{"formula": "Ba2Sn3O8", "sg": "C2/m", "case": "interstitial O", "xc": "ML-HSE06", "remark": "further charges may be stable", "donor level (0/+) above Ev [eV]": 1.07}
{"formula": "Ag4O4Si", "sg": "P4_2/n", "case": "Cl_O", "xc": "ML-r2SCAN with HSE06 band edges", "remark": "further charges may be stable", "donor level (0/+) above Ev [eV]": 1.62}
{"formula": "SrCaO2", "sg": "I41/amd", "case": "F on O's site", "xc": "ML-HSE06", "remark": "further charges may be stable", "donor level (0/+) above Ev [eV]": 5.06}
{"formula": "Ca3AlAs3", "sg": "Pnma", "case": "Al on Ca's site", "xc": "ML-HSE06", "remark": "further charges may be stable", "donor level (0/+) above Ev [eV]": 1.24}
{"formula": "ordered FrBa0.5Ca0.5SbS4", "sg": "Pc", "case": "Va_S", "xc": "ML-HSE06", "remark": "further charges may be stable", "donor level (0/+) above Ev [eV]": 0.80}
{"formula": "CCa2", "sg": "Fm-3m", "case": "Al_C", "xc": "ML-DD-RSH-CAM", "remark": "further charges may be stable", "donor level (0/+) above Ev [eV]": 0.77}
{"formula": "In2O5Sn", "sg": "Cmcm", "case": "Al_Sn", "xc": "ML-r2SCAN with HSE06 band edges", "remark": "further charges may be stable", "donor level (0/+) above Ev [eV]": 1.09}
{"formula": "MgN2Si", "sg": "Pna2_1", "case": "vanadium substituting for magnesium", "xc": "ML-HSE06", "remark": "further charges may be stable", "donor level (0/+) above Ev [eV]": 2.97}
{"formula": "GeS2", "sg": "Fdd2", "case": "As on Ge's site", "xc": "ML-DD-RSH-CAM", "remark": "further charges may be stable", "donor level (0/+) above Ev [eV]": 2.35}
{"formula": "ordered ZnGe0.5Si0.5N2", "sg": "I-4", "case": "Nd_Zn", "xc": "ML-r2SCAN with HSE06 band edges", "remark": "further charges may be stable; 4f levels left out", "donor level (0/+) above Ev [eV]": 3.92}
{"formula": "Bi2SiO5", "sg": "Cmc21", "case": "P on Si's site", "xc": "ML-HSE06", "remark": "further charges may be stable", "donor level (0/+) above Ev [eV]": 3.80}
{"formula": "Ba2Sb2Zn", "sg": "Ibam", "case": "Fe_Zn", "xc": "ML-r2SCAN+rVV10 with HSE06 band edges", "remark": "further charges may be stable", "donor level (0/+) above Ev [eV]": 0.22}
{"formula": "AgCuSnTe4Zn", "sg": "I-4", "case": "Mo_Sn", "xc": "ML-r2SCAN+rVV10 with HSE06 band edges", "remark": "further charges may be stable", "donor level (0/+) above Ev [eV]": 0.02}
{"formula": "In4As3P", "sg": "P-43m", "case": "interstitial H", "xc": "ML-HSE06", "remark": "further charges may be stable", "donor level (0/+) above Ev [eV]": 0.67}
{"formula": "HoAsO4", "sg": "I41/amd", "case": "C on As's site", "xc": "ML-r2SCAN with HSE06 band edges", "remark": "further charges may be stable; 4f levels left out", "donor level (0/+) above Ev [eV]": 1.15}
{"formula": "AsBaLi", "sg": "P-6m2", "case": "S_As", "xc": "ML-HSE06", "remark": "further charges may be stable", "donor level (0/+) above Ev [eV]": 1.16}
{"formula": "ordered In0.5Al0.5P", "sg": "R3m", "case": "Va_P", "xc": "ML-r2SCAN with HSE06 band edges", "remark": "further charges may be stable", "donor level (0/+) above Ev [eV]": 1.13}
{"formula": "F19K3Rh3SnTl2", "sg": "Cmc2_1", "case": "Va_Rh", "xc": "ML-DD-RSH-CAM", "remark": "further charges may be stable", "donor level (0/+) above Ev [eV]": 1.41}
{"formula": "Ba2OS", "sg": "R-3m", "case": "Va_O", "xc": "ML-r2SCAN+rVV10 with HSE06 band edges", "remark": "further charges may be stable", "donor level (0/+) above Ev [eV]": 3.08}
{"formula": "CdFe2Te4", "sg": "I-42m", "case": "Fe on Cd's site", "xc": "ML-HSE06", "remark": "further charges may be stable", "donor level (0/+) above Ev [eV]": 0.14}
{"formula": "MoO4Sr", "sg": "P2_1/c", "case": "N_O", "xc": "ML-HSE06", "remark": "further charges may be stable", "donor level (0/+) above Ev [eV]": 2.37}
{"formula": "RbPt2S3", "sg": "R-3m", "case": "As on S's site", "xc": "ML-HSE06", "remark": "further charges may be stable", "donor level (0/+) above Ev [eV]": 0.51}
{"formula": "RhGeTe3", "sg": "R-3", "case": "I on Te's site", "xc": "ML-r2SCAN+rVV10 with HSE06 band edges", "remark": "further charges may be stable", "donor level (0/+) above Ev [eV]": 0.55}
{"formula": "YSc2AlS6", "sg": "R3", "case": "interstitial H", "xc": "ML-HSE06", "remark": "further charges may be stable", "donor level (0/+) above Ev [eV]": 2.31}
{"formula": "AlCrS3", "sg": "Pnma", "case": "P_S", "xc": "ML-r2SCAN with HSE06 band edges", "remark": "further charges may be stable", "donor level (0/+) above Ev [eV]": 0.73}
{"formula": "GeO6Si2", "sg": "P4_32_12", "case": "O_Si", "xc": "ML-HSE06", "remark": "further charges may be stable", "donor level (0/+) above Ev [eV]": 2.01}
{"formula": "O7Os2Y2", "sg": "C2/m", "case": "O_i", "xc": "ML-r2SCAN with HSE06 band edges", "remark": "further charges may be stable", "donor level (0/+) above Ev [eV]": 0.53}
{"formula": "HgIn4P4S", "sg": "R3m", "case": "O_P", "xc": "ML-HSE06", "remark": "further charges may be stable", "donor level (0/+) above Ev [eV]": 1.12}
{"formula": "AlCdSSb", "sg": "R3m", "case": "Si_Al", "xc": "ML-DD-RSH-CAM", "remark": "further charges may be stable", "donor level (0/+) above Ev [eV]": 1.23}
{"formula": "ClNZr", "sg": "R-3m", "case": "Va_Cl", "xc": "ML-r2SCAN+rVV10 with HSE06 band edges", "remark": "further charges may be stable", "donor level (0/+) above Ev [eV]": 2.62}
{"formula": "ScPdSb", "sg": "F-43m", "case": "Fe on Sb's site", "xc": "ML-HSE06", "remark": "further charges may be stable", "donor level (0/+) above Ev [eV]": 0.01}
{"formula": "BaLuO4Tb", "sg": "Pnma", "case": "Va_O", "xc": "ML-HSE06", "remark": "further charges may be stable; 4f levels left out", "donor level (0/+) above Ev [eV]": 4.08}